BaBi/a-HfO2, interfacial oxygen 4.5 nm⁻² / ML-r2SCAN (remark: a learned potential made the glass) / unrelaxed work of separation 2.7 J/m²
Ta3Sc/a-ZrO2, interfacial oxygen 4.5 nm⁻² / ML-r2SCAN (remark: a learned potential made the glass) / unrelaxed work of separation 4.0 J/m²